Q: What does ML-HSE06 give for Sc2GeTe4 (R-3m, rhombohedral)?
A: The predicted band gap is 1.20 eV.

Task: estimate the ML-HSE06 result for the (011) surface of KDyCdTe3 (Cmcm) (from the bulk band edges) (remark: 4f levels left out).
Answer: E_vac − E_VBM 5.23 eV

Task: estimate the ML model of a dielectric-dependent hybrid + spin-orbit coupling result for β-Al0.5In0.25Ga1.25O3/β-Al0.5Ga1.5O3 on β-AlGaO3(−201) (remark: this method failed a lab check).
Answer: conduction-band offset (β-Al0.5Ga1.5O3 minus β-Al0.5In0.25Ga1.25O3) 0.14 eV

Task: estimate the ML-r2SCAN result for CaMgIn3Ga3Ni3 (P-62m, hexagonal).
Answer: modulus of elasticity in shear 40.5 GPa

Task: estimate the ML-r2SCAN result for FrIn2O4F (P-1, triclinic).
Answer: B_0 52 GPa

Task: estimate the ML-r2SCAN+rVV10 result for HfMoWO8 (P21/c, monoclinic).
Answer: B_0 51.9 GPa

Q: What does ML-r2SCAN with HSE06 band edges give for Mg on Sc's site in ScBi3O6 (R-3) (remark: further charges may be stable)?
A: The (0/1+) CTL above the VBM is 0.31 eV.

Task: estimate the ML-HSE06 result for N on O's site in EuB2O4 (R-3) (remark: further charges may be stable).
Answer: (0/1+) CTL above the VBM 0.14 eV

Q: What does ML-r2SCAN with HSE06 band edges give for Ta3Sn in contact with aluminum nitride (000-1) (remark: this method failed a lab check)?
A: The electron Schottky barrier is 2.20 eV.

Task: estimate the ML-HSE06 result for a Sr3Mn2O5(001) slab (P-1, triclinic) (from the bulk band edges).
Answer: E_vac − E_VBM 4.00 eV

Q: What does ML-r2SCAN+U and HSE06 give for Ba2CaMoO6 (P-1, triclinic)?
A: The high-frequency dielectric constant ε_∞ is 4.24.

Q: What does ML-r2SCAN with HSE06 band edges give for interstitial F in K2Rb3In5Se10 (P-3m1) (in the growth that favours it most) (remark: further charges may be stable)?
A: The defect formation energy with E_F halfway between the VBM and CBM is 0.72 eV.